Values estimated by a neural network (not simulated directly):

hexagonal MoTe2(0001) with an AlAs(100) overlayer | ML-r²SCAN+rVV10 (remark: this method failed a lab check) | work of separation: 0.37 J/m2
CaCl2(100) with a CuInS2(110) overlayer | ML-r²SCAN+rVV10 (remark: this method failed a lab check) | work of separation: 0.50 J/m2
SrZrN2(10-14) with an Ir2P(110) overlayer | ML-r²SCAN+rVV10 (remark: this method failed a lab check) | work of separation: 1.88 J/m2
MgS(100) with a PrH2(111) overlayer | ML-r²SCAN+rVV10 (remark: this method failed a lab check) | work of separation: 0.74 J/m2
CdTe(100) with a BaO(100) overlayer | ML-r²SCAN+rVV10 (remark: this method failed a lab check) | work of separation: 0.61 J/m2
Cu2ZnSnS4(001) with a SnF4(001) overlayer | ML-r²SCAN+rVV10 (remark: this method failed a lab check) | work of separation: 0.49 J/m2
LaOCl(001) with a hexagonal CdS(11-20) overlayer | ML-r²SCAN+rVV10 (remark: this method failed a lab check) | work of separation: 0.37 J/m2
Cmc21 Sr2Nb2O7(010) on I-42d CuGaS2(110) | ML-r²SCAN+rVV10 (remark: this method failed a lab check) | work of separation: 0.77 J/m2
Nb(110) with a LaMg3(111) overlayer | ML-r²SCAN+rVV10 (remark: this method failed a lab check) | work of separation: 2.50 J/m2
P-62m TaN(11-20) on I-42d CuAlS2(110) | ML-r²SCAN+rVV10 (remark: this method failed a lab check) | work of separation: 0.81 J/m2
GaAsO4(0001) with an Au(111) overlayer, coincidence cell 3 | ML-r²SCAN+rVV10 (remark: this method failed a lab check) | work of separation: 0.83 J/m2
Cu2ZnSnS4(001) with a Si3Ge(112) [diamond structure (110)] overlayer, coincidence cell 2 | ML-r²SCAN+rVV10 (remark: this method failed a lab check) | work of separation: 1.70 J/m2